A fitted model's guesses for materials that may not exist (not calculations)

Calculations on paired Co-on-N and N-on-Co antisites in LaCoN3 (space group P2_1/m) (charge: 0) with ML-r2SCAN yield an energy to exchange two nearby atoms of 3.4 eV.
With ML-r2SCAN, we obtain for paired La-on-Sc and Sc-on-La antisites in LaSc5Zn4 (space group P4/mmm) (charge: 0) an energy to exchange two nearby atoms of 0.3 eV.
With ML-r2SCAN, we obtain for Pd and Ni on each other's sites in NiPd (space group C2/m) (charge: 0) an energy to exchange two nearby atoms of 0.1 eV.
With ML-r2SCAN, we obtain for paired Pd-on-Fe and Fe-on-Pd antisites in Fe2Pd (space group Pnma) (charge: 0) an energy to exchange two nearby atoms of 0.1 eV.
With ML-r2SCAN, we obtain for Mo and Hf on each other's sites in Hf8Mo2Ir (space group C2/m) (charge: 0) an energy to exchange two nearby atoms of 0.4 eV.
With ML-r2SCAN, we obtain for paired Zn-on-Mg and Mg-on-Zn antisites in Mg2ZnS3 (space group Fdd2) (charge: 0) an energy to exchange two nearby atoms of 0.0 eV.
With ML-r2SCAN, we obtain for paired Pt-on-Ho and Ho-on-Pt antisites in HoPt4 (space group Imma) (charge: 0) an energy to exchange two nearby atoms of 2.9 eV.
Calculations on paired Bi-on-Ta and Ta-on-Bi antisites in BiTaO4 (space group P-42m) (charge: 0) with ML-r2SCAN yield an energy to exchange two nearby atoms of 2.0 eV.
With ML-r2SCAN, we obtain for paired O-on-Mo and Mo-on-O antisites in monoclinic Y2O2(MoO4) (charge: 0) an energy to exchange two nearby atoms of 8.7 eV.
Calculations on paired Ge-on-Ti and Ti-on-Ge antisites in Ti2Ge (space group Pnma) (charge: 0) with ML-r2SCAN yield an energy to exchange two nearby atoms of 2.7 eV.
Calculations on paired Ti-on-Al and Al-on-Ti antisites in Al3TiO6 (space group P2/c) (charge: 0) with ML-r2SCAN yield an energy to exchange two nearby atoms of -0.1 eV.
With ML-r2SCAN, we obtain for Be and Si on each other's sites in Be2Ga5Si2BAs10 (space group I-4) (charge: 0) an energy to exchange two nearby atoms of 0.6 eV.